Wherever a method is named below, the value is a machine-learned estimate of what it would give, not a calculation or measurement. Some random noise has been added.

The ML-r2SCAN functional places the relaxed work of separation (cost per unit area of detaching the film, with the impurity on the more favourable face) for Ba(110) deposited over an amount of boron equivalent to 1.50 ML on B-ended VB2(0001) (remark: not checked against measurements) at 2.3 J/m^2.
If you need the work of adhesion (energy per area to part the interface into relaxed surfaces, leaving the impurity where the energy is lower) for Al(001) in contact with TaSi2(11-21) across an interface containing 4.3e14 atoms/cm² of boron (remark: this method has passed no lab check, and failed one on pairs that react), ML-r2SCAN+rVV10 gives 2.42 J/m^2.
ML-r2SCAN puts the relaxed interfacial work of separation for NiAl(110) on VC(001) with 6.5 atoms/nm² of titanium where the two meet (remark: not checked against measurements) at about 2.57 J/m^2.
For the Pt(001)/ZrSiO4(100) junction incorporating 11.4 chlorine atoms per square nanometre (remark: this method failed a lab check: a work of adhesion's change between two substrates), ML-r2SCAN+rVV10 gives the relaxed interfacial work of separation as 0.40 J/m^2.
